sodium tin selenide (Na$_2$SnSe$_3$) [P2$_1$/c] / ML-GW (G0W0 from r2SCAN) / estimated E$_{gap}$ 3.0 eV
(001) copper(II) telluride surface [Pmmn] / ML-r2SCAN / vacuum work function 4.8 eV
BaY2S4 [Cmcm] / ML-DD-r2SCANH with spin-orbit coupling / estimated E$_{gap}$ 2.8 eV
C5H5NTeS [Pna21] / ML-r2SCAN+rVV10 / CBM effective mass 3 m_e
Ti$_3$InN(110) grown on HfN(100) / ML-r2SCAN+rVV10 (remark: this method failed a lab check) / work of separation (WoS) 3.3 J/m2
yttrium tantalum sulfide (YTaS$_2$) [Pnma], (001)-oriented surface / ML-r2SCAN / vacuum work function 3.9 eV
(101) aluminum monosulfide surface [Pnnm] / ML-r2SCAN / surface formation energy 0.5 J/m2
VRe2O9 [Cmc21] / ML-HSE06 / optical dielectric constant 3.3
a-SiO$_2$/a-HfO$_2$ (oxide layer: 50% Ca + 50% Ga) / ML-r2SCAN (remark: a learned potential made the glass; this method failed a lab check; the HfO2 is largely crystalline) / ΔVt -0.46 V
PbVCsBr5Cl2 [No. 14] / ML-r2SCAN+U+rVV10 / E$_f$ -1.3 eV/atom
cesium strontium fluoride (Cs$_3$Sr$_2$F$_7$) [I4/mmm] / ML-r2SCAN / shear modulus 16 GPa
(001) intermetallic BaZr$_2$Ir$_4$Hf$_2$ surface [P4/nmm] / ML-r2SCAN / vacuum work function 2.1 eV
crystalline Ni$_3$Ru/a-HfO$_2$ stack, with 7 O/nm² at the interface / ML-r2SCAN (remark: a learned potential made the glass) / unrelaxed W$_{ad}$ 2.1 J/m2
intermetallic Mg$_{16}$CoPt$_9$Rh$_3$ [Pmc2$_1$] / ML-r2SCAN / shear modulus 49 GPa
Ge3Ir2 [R-3], (0001) surface / ML-r2SCAN / surface formation energy 1.2 J/m2
SiGe (Ge fraction 0.5)/SiGe (Ge fraction 0.65625) heterojunction grown on GaAs(001) / ML-HSE06 with spin–orbit coupling (remark: this method failed a lab check) / conduction-band offset (Si$_{0.34375}$Ge$_{0.65625}$ minus Si$_{0.5}$Ge$_{0.5}$) 0.2 eV
strontium lead nitride (Sr$_9$Pb$_3$N$_2$) [P$\bar{3}$m1] / ML-r2SCAN / K$_0$ 34 GPa
ZnAl2Te2Se2 [C2] / ML-r2SCAN+rVV10 / valence-band hole effective mass 0.6 m_e
Pt$_2$PdSn$_2$Ni$_2$Co [P4$_2$/nnm] / ML-r2SCAN / plasma frequency 3.2 eV
a-Y$_{0.55}$Si$_{0.3}$Ta$_{0.15}$O$_{1.096}$N$_{0.47}$ / ML-HSE06 (remark: a learned potential made the glass) / estimated energy gap including band tails 4.0 eV
Ni$_2$BiSbO$_6$ [R3] / ML-r2SCAN+U / valence-band hole effective mass 4 m_e
Ca$_2$P$_2$Se$_6$ [P2$_1$/c], one phosphorus and one selenium atom with their lattice sites swapped, charge: 0 / ML-r2SCAN / swap energy ΔE$_{swap}$ for two nearby atoms 3.6 eV
(100) Zr$_3$LaBN$_3$ surface [Pm$\bar{3}$m] / ML-RPBE / ΔE_H (RPBE) -0.5 eV
crystalline Hf3IrN4 on amorphous Al2O3 with 2 O/nm² between them / ML-r2SCAN (remark: a learned potential made the glass; this method failed a lab check) / Φ$_m$,eff 4.2 eV
Ta3Mn4Al [P4/mmm] / ML-r2SCAN / K$_0$ 180 GPa
BaGeP$_2$O$_8$ [C2/m], Ge-site Al (AlGe), under the most favorable growth conditions for the defect / ML-r2SCAN with HSE06 band edges (remark: further charges may be stable) / formation energy ΔE$_f$ with the Fermi level at the center of the bandgap -0.7 eV
bismuth magnesium platinum selenide (Bi$_2$MgPtSe$_6$) [P2$_1$/c], Se-site F (FSe) / ML-r2SCAN with HSE06 band edges (remark: further charges may be stable) / E(0/+) - E$_{VBM}$ 0.6 eV
scandium(III) selenide [Fddd], interstitial O atom (O$_{\mathrm{i}}$) / an ML model of the study of a defect (r2SCAN, against HSE06's band edges) (remark: further charges may be stable) / formation energy of the defect with the Fermi level at mid-gap, under growth conditions that favour it 2.0 eV
ordered Mg$_{0.5}$Zn$_{0.5}$As$_2$ [F222] / ML-r2SCAN / shear modulus 26 GPa
Sc$_3$Os/a-Al$_2$O$_3$ stack / ML-r2SCAN (remark: a learned potential made the glass; this method failed a lab check) / Φ$_m$,eff 3.4 eV
Ni$_5$Se$_4$O$_{12}$Br$_2$ [P$\bar{1}$] / ML-r2SCAN+U / estimated E$_{gap}$ 3.2 eV
potassium lithium cerium antimonide (KLi$_2$CeSb$_2$) [P$\bar{3}$m1] / ML-r2SCAN+rVV10 (remark: without LO-TO splitting) / highest optical phonon frequency at Γ 336 cm⁻¹